Machine-learning estimates, not calculations

Crystal & Functional & Remark & Result \\
\hline
Pm-3n Cr3Si(110) grown on I-4 Ni3P(110) & estimated r²SCAN+rVV10 & - & interface separation energy 4.6 J/m^2 \\
P42/mnm RuO2(100) grown on I41/amd HfSiO4(110) & estimated r²SCAN+rVV10 & this method failed a lab check: work of separation & interface separation energy 1.9 J/m^2 \\
Fm-3m ScB12(111) grown on Fd-3m LuIr2(111) & estimated r²SCAN+rVV10 & - & interface separation energy 6 J/m^2 \\
P42/mnm CrO2(100) on P42/mnm TiO2(100) & estimated r²SCAN+rVV10 & this method failed a lab check: work of separation & interface separation energy 2.5 J/m^2 \\
Im-3m W(100) grown on Imm2 Cu2GeTe3(101) & estimated r²SCAN+rVV10 & - & interface separation energy 3.3 J/m^2 \\
Pbcn V2C(110) on I-42d SiO2(100) & estimated r²SCAN+rVV10 & this method failed a lab check: work of separation & interface separation energy 3.3 J/m^2 \\
R-3m NaRhO2(0001) grown on P63/mmc K3Bi(10-10) & estimated r²SCAN+rVV10 & - & interface separation energy 1 J/m^2 \\
I4/mmm VNi3(001) on P63/mmc V2AlC(0001) & estimated r²SCAN+rVV10 & - & interface separation energy 5.9 J/m^2 \\
Cmce Ga(001) on Fm-3m Au(100) & estimated r²SCAN+rVV10 & - & interface separation energy 2 J/m^2 \\
Ccce AuSn4(110) grown on P4132 Ta3Al2C(110) & estimated r²SCAN+rVV10 & - & interface separation energy 2.4 J/m^2 \\
Pmmn Cu3Al(100) on P-6m2 MoP(10-11) & estimated r²SCAN+rVV10 & - & interface separation energy 3.2 J/m^2 \\
P63/mmc Ti2InN(0001) grown on P63/mcm Hf5Al3N(0001) & estimated r²SCAN+rVV10 & - & interface separation energy 4.4 J/m^2 \\
Pm-3m PrMg(100) on I-42d CuInSe2(101) & estimated r²SCAN+rVV10 & this method failed a lab check: work of separation & interface separation energy 2.3 J/m^2 \\
Zn(0001) on TiAl-terminated Ti3AlN(111) & estimated r²SCAN+rVV10 & this method has passed no lab check, and failed one on pairs that react & work of interfacial separation per unit area 2.8 J/m^2 \\
Pm-3m TiRe(110) on Imm2 Cu2GeTe3(121) & estimated r²SCAN+rVV10 & - & interface separation energy 2.7 J/m^2 \\
P63/mcm Hf5Ge3(10-10) grown on P-4m2 Si3Ge(112) [diamond structure (110)] & estimated r²SCAN+rVV10 & this method failed a lab check: work of separation & interface separation energy 3.5 J/m^2 \\
P21/m Nb2Se3(10-1) grown on I41/a SrMoO4(101) & estimated r²SCAN+rVV10 & this method failed a lab check: work of separation & interface separation energy 0.5 J/m^2 \\
Pm-3m YZn(100) grown on Fm-3m Ir(100) & estimated r²SCAN+rVV10 & - & interface separation energy 5 J/m^2 \\
Fm-3m Pb(100) on Pnma HfSi(210) & estimated r²SCAN+rVV10 & - & interface separation energy 1.3 J/m^2 \\
R-3m PdCoO2(0001) on P63/mmc Li3P(10-10) & estimated r²SCAN+rVV10 & this method failed a lab check: work of separation & interface separation energy 2.3 J/m^2 \\
Pm-3m HfRu(100) grown on Pm-3m HoHg(110) & estimated r²SCAN+rVV10 & - & interface separation energy 3.4 J/m^2 \\
Pnma PtGe(011) grown on Pbca ZnAs(001) & estimated r²SCAN+rVV10 & this method failed a lab check: work of separation & interface separation energy 1.3 J/m^2 \\
Rh(111) on ZrC(110) & estimated r²SCAN+rVV10 & this method has passed no lab check, and failed one on pairs that react & work of interfacial separation per unit area 5 J/m^2 \\
Pm-3m TbHg(100) on Fm-3m TiN(100) & estimated r²SCAN+rVV10 & - & interface separation energy 2.1 J/m^2 \\
F-43m BAs(111)A on P63/mmc CaIn2P2(0001) & estimated r²SCAN+rVV10 & - & interface separation energy 1.4 J/m^2 \\
P4/mmm TiAl(110) on R-3m CaCN2(01-12) & estimated r²SCAN+rVV10 & this method failed a lab check: work of separation & interface separation energy 0.8 J/m^2 \\
P4/mmm TiAl(101) on R-3m B6O(01-12) & estimated r²SCAN+rVV10 & this method failed a lab check: work of separation & interface separation energy 3.8 J/m^2 \\
R-3m Bi4Se3(0001) grown on I4/mmm Ca4P2O(001) & estimated r²SCAN+rVV10 & this method failed a lab check: work of separation & interface separation energy 0.5 J/m^2 \\
P63/mmc Ru(10-10) grown on P63/mmc Cr2AlC(10-10) & estimated r²SCAN+rVV10 & - & interface separation energy 3.8 J/m^2 \\
P63/mmc Ru(10-11) grown on Fd-3m ZrMo2(100) & estimated r²SCAN+rVV10 & - & interface separation energy 5.1 J/m^2 \\
Pm-3m Ni3Si(110) grown on P6/mmm LaGa2(10-12) & estimated r²SCAN+rVV10 & - & interface separation energy 3.4 J/m^2 \\
R-3c Ti2O3(11-20) grown on Fm-3m PbTe(100) & estimated r²SCAN+rVV10 & this method failed a lab check: work of separation & interface separation energy 0.7 J/m^2 \\